Calculated results with some random noise added

Q: What does approximate HSE06 give for an arsenic substitutional on tellurium next to a silver substitutional on cadmium in zinc blende cadmium(II) telluride (F-43m) (remark: the host may rearrange around Ag_Cd–As_Te(0))?
A: The E(2+/0) - E_VBM is 0.25 eV.

Q: What does approximate HSE06 give for a tin substitutional on gallium next to an aluminum substitutional on gallium in β-gallium sesquioxide?
A: The pair binding energy for neutral defects (positive = bound) is -0.09 eV.

Task: estimate the approximate HSE06 result for Au migration by the interstitial mechanism in Si2N2O (Cmc21) (orthorhombic, charge +1).
Answer: ΔE_m ([0 0 1] direction) 0.64 eV

Q: What does approximate HSE06 give for a phosphorus substitutional on nitrogen next to a carbon substitutional on gallium in wurtzite gallium mononitride (remark: C_Ga–P_N(+1) can rearrange into a lower defect; C_Ga–P_N can rearrange into a lower defect; at or just beyond a band edge in HSE06)?
A: The E(+/0) - E_VBM is 3.29 eV.

Task: estimate the approximate HSE06 result for the hydrogen interstitial next to a zinc substitutional on aluminum in alpha-aluminum(III) oxide.
Answer: pair binding energy for Zn_Al (q = -1) + H_i (q = +1) -> (Zn_Al-H_i) (q = 0) (positive = bound) 0.45 eV

Task: estimate the approximate HSE06 result for a vacant oxygen site next to a vacant hafnium site in HfZrO4 (hafnium zirconate) (Pc) (ordered alloy structure) (remark: the host may rearrange around v_Hf–v_O(0); v_Hf(0) can rearrange into a lower defect; the host may rearrange around v_Hf(0); v_Hf can rearrange into a lower defect).
Answer: pair binding energy for neutral defects (positive = bound) 6.26 eV

Q: What does approximate HSE06 give for substitutional tin next to substitutional oxygen in cubic diamond (carbon)?
A: The pair binding energy for O_C (q = -2) + Sn_C (q = 0) -> (O_C-Sn_C) (q = -2) (positive = bound) is 5 eV.

Q: What does approximate HSE06 give for the nickel interstitial next to substitutional zinc in diamond cubic elemental silicon (Fd-3m)?
A: The E(0/−) - E_VBM is 0.59 eV.

Task: estimate the approximate HSE06 result for a beryllium substitutional on gallium next to arsenic on the gallium site in zinc blende gallium monoarsenide.
Answer: E(+/0) - E_VBM 1.07 eV

Q: What does approximate HSE06 give for a magnesium substitutional on boron next to an aluminum substitutional on boron in h-boron nitride (remark: Al_B–Mg_B(0) has rearranged away from the named sites)?
A: The pair binding energy for neutral defects (positive = bound) is 0.84 eV.

Task: estimate the approximate r²SCAN result for Va_F-mediated Cl_F diffusion in fluorite-type calcium difluoride (Fm-3m) (+1 charge state).
Answer: barrier to long-range migration in three dimensions 0.51 eV

Task: estimate the approximate HSE06 result for a zinc substitutional on aluminum next to a beryllium substitutional on aluminum in wurtzite aluminium nitride (P6_3mc).
Answer: pair binding energy for Be_Al (q = -1) + Zn_Al (q = -1) -> (Be_Al-Zn_Al) (q = -2) (positive = bound) -0.79 eV

Task: estimate the approximate HSE06 result for Mg on Ga's site next to a vacancy of P in zinc-blende GaP (F-43m).
Answer: E_CBM - E(2+/0) 2.14 eV

Task: estimate the approximate r²SCAN result for Cu_i diffusion in bixbyite scandium sesquioxide (Ia-3) (+1 charge state).
Answer: barrier to long-range migration in three dimensions 0.4 eV

Task: estimate the approximate HSE06 result for Ti on Si's site next to a vacancy of C in 4H-SiC (P63mc).
Answer: E(+/0) - E_VBM 0.97 eV

Task: estimate the approximate HSE06 result for a magnesium substitutional on titanium next to a magnesium substitutional on titanium in tetragonal strontium titanium trioxide (I4/mcm) (remark: sensitive to the host's soft mode; the perfect host can distort, which the reference lacks; the host may rearrange around Mg_Ti–Mg_Ti(-2)).
Answer: E_CBM - E(2−/4−) 2.57 eV

Task: estimate the approximate r²SCAN result for Va_Hf-mediated Nb_Hf diffusion in monoclinic hafnium(IV) oxide (P2_1/c) (-3 charge state).
Answer: ΔE_m ([0 0 1] direction) 3.52 eV

Q: What does approximate HSE06 give for a hafnium substitutional on silicon next to a carbon substitutional on nitrogen in beta-trisilicon tetranitride?
A: The pair binding energy for C_N (q = 0) + Hf_Si (q = 0) -> (C_N-Hf_Si) (q = 0) (positive = bound) is -0.52 eV.

Task: estimate the approximate HSE06 result for the hydrogen interstitial next to a tellurium substitutional on arsenic in cubic aluminium arsenide (remark: Te_As–H_i(+2) is lower with its parts further apart).
Answer: E(2+/0) - E_VBM 0.11 eV

Task: estimate the approximate r²SCAN result for Cl_i diffusion in zinc blende ZnS (F-43m) (+1 charge state).
Answer: barrier to long-range migration in three dimensions 0.77 eV

Task: estimate the approximate HSE06 result for the fluorine interstitial next to substitutional carbon in germanium-I.
Answer: pair binding energy for C_Ge (q = 0) + F_i (q = +1) -> (C_Ge-F_i) (q = +1) (positive = bound) 0.57 eV

Q: What does approximate HSE06 give for Be on B's site next to a vacancy of As in cubic BAs (F-43m) (remark: Be_B–v_As(-1) can rearrange into a lower defect; Be_B–v_As can rearrange into a lower defect; v_As(0) can rearrange into a lower defect)?
A: The pair binding energy for Be_B (q = -1) + Va_As (q = 0) -> (Be_B-Va_As) (q = -1) (positive = bound) is 1.2 eV.

Q: What does approximate HSE06 give for the sodium interstitial next to a gallium substitutional on silicon in alpha-quartz silicon(IV) oxide (remark: the host may rearrange around Ga_Si–Na_i(-2); Ga_Si–Na_i(-2) may not be converged; some electrons of Ga_Si–Na_i(-2) may be the host's own; the host may rearrange around Na_i(-1))?
A: The pair binding energy for Ga_Si (q = -1) + Na_i (q = -1) -> (Ga_Si-Na_i) (q = -2) (positive = bound) is 0.43 eV.

Task: estimate the approximate r²SCAN result for Ge_i diffusion in zircon-type ZrSiO4 (I4_1/amd) (neutral).
Answer: ΔE_m ([0 0 1] direction) 0.03 eV

Task: estimate the approximate HSE06 result for a silicon substitutional on indium next to an oxygen substitutional on phosphorus in ZB indium monophosphide.
Answer: E(2+/0) - E_VBM 0.55 eV

Q: What does approximate r²SCAN give for Mo migration by the interstitial mechanism in LiTaO3 (R3c) (rhombohedral, charge +2, unpaired electrons: 2)?
A: The barrier to long-range migration in three dimensions is 2.44 eV.

Q: What does approximate HSE06 give for the hydrogen interstitial next to a tin substitutional on zinc in wurtzite zinc monoxide (P6_3mc)?
A: The pair binding energy for Sn_Zn (q = +1) + H_i (q = +1) + e⁻ -> (Sn_Zn-H_i) (q = +1) (positive = bound) is 0.8 eV.

Q: What does approximate HSE06 give for a titanium substitutional on zirconium next to a germanium substitutional on zirconium in baddeleyite (zirconium(IV) oxide)?
A: The pair binding energy for Ge_Zr (q = 0) + Ti_Zr (q = 0) -> (Ge_Zr-Ti_Zr) (q = 0) (positive = bound) is 0.35 eV.

Task: estimate the approximate HSE06 result for F on O's site next to F on O's site in wurtzite BeO (P63mc).
Answer: E(2+/0) - E_VBM 6.67 eV